Learned estimates of DFT results for real and hypothetical materials.

NiSc2TiO6 [R3] was studied in ML-r2SCAN+U shifted to the HSE06 gap, where its Δn(589 nm) equals 0.057.
V4FePt2Rh [Immm] was studied in ML-DFT (r2SCAN), where its total magnetic moment per atom equals 0.001 μB per atom.
Within ML-r2SCAN+rVV10 with HSE06 band edges, the Al(Cd) defect in MgCd₂Te₃ [Cc] (growth conditions giving the lowest defect formation energy) (remark: further charges may be stable) is found to have a ΔE_f(q = +1) with the Fermi energy at the VBM of -1.09 eV.
RuCo3Te6 [P2/c] was studied in ML-DFT (r2SCAN), where its bulk modulus (K) equals 81 GPa.
Hf₃FeNiPdAl₃ [P6̄] was studied in ML-DFT (r2SCAN), where its elastic tensor component C13 equals 127 GPa.
Within ML-DFT (r2SCAN), PdAg₂Sb₄ [P2/m] is found to have a reflectivity for light of wavelength 450 nm of 63.9 %.
Te₂O₅(SO₄) [P2₁/c] was studied in ML-HSE06+D3, where its predicted E_g^dir equals 3.57 eV.
Y₂AlV₄GaO₁₆ [P1̄] was studied in ML-r2SCAN+SOC, where its energy separation of the spin-split conduction bands equals 0.0 meV.
Te₃S [P4/mmm] was studied in ML-r2SCAN+rVV10, where its reflectivity for light of wavelength 550 nm equals 92.0 %.
Na2LiAlH6 [R-3m] was studied in ML-DFT (r2SCAN), where its Fröhlich electron-phonon coupling parameter for holes equals 2.40.
the In₀.₆₂₅Ga₀.₃₇₅As₀.₈₁₂₅P₀.₁₈₇₅/In₀.₁₂₅Al₀.₈₇₅As heterojunction, strained to In₀.₁₂₅Ga₀.₈₇₅P (110) was studied in ML-HSE06+SOC, where its predicted band gap E_g of the second layer equals 1.32 eV.
orthorhombic BaTiO₃ (100) contacted by TaC (100) was studied in ML-r2SCAN+rVV10 with HSE06 band edges (remark: this method failed a lab check), where its hole barrier height equals 3.31 eV.